AgGa3In12 in P4/mmm by ML-r2SCAN meta-GGA → ħω_p 8.33 eV
TiMo<sub>2</sub>Ir in No. 35 by ML-r2SCAN meta-GGA → ħω_p 4.36 eV
AlYVS<sub>4</sub> in No. 74 by ML-r2SCAN meta-GGA → ħω_p 0.81 eV
SrCu9Al4 in R-3m by ML-r2SCAN meta-GGA → ħω_p 4.59 eV
Sc2HfCuIr2Zn3 in Amm2 by ML-r2SCAN meta-GGA → ħω_p 3.73 eV
TaNbGa2 in Pmc21 by ML-r2SCAN meta-GGA → ħω_p 2.85 eV
ErPt<sub>4</sub>Ga<sub>9</sub>Si<sub>6</sub> in No. 137 by ML-r2SCAN meta-GGA → ħω_p 3.13 eV
K2NaHf3Pd2O10 in R-3m by ML-r2SCAN meta-GGA → ħω_p 1.06 eV
hexagonal CaTi₆CuB₂ in P6/mmm, #191 by ML-r2SCAN meta-GGA → ħω_p 2.38 eV
Sr<sub>2</sub>Al<sub>15</sub>Ga<sub>4</sub>Pt in No. 225 by ML-r2SCAN meta-GGA → ħω_p 3.69 eV
Sc<sub>2</sub>Ge<sub>2</sub>Ag in No. 127 by ML-r2SCAN meta-GGA → ħω_p 3.46 eV
Ba<sub>2</sub>CaZr<sub>6</sub>Ag<sub>6</sub>Pt<sub>3</sub> in No. 6 by ML-r2SCAN meta-GGA → ħω_p 2.25 eV